Machine-learning estimates, not calculations

Formula	Functional	Work of separation [J/m²]
Pm-3m Sr3SnO(110) on Pm-3m YbIn(110)	ML-r2SCAN+rVV10	1.09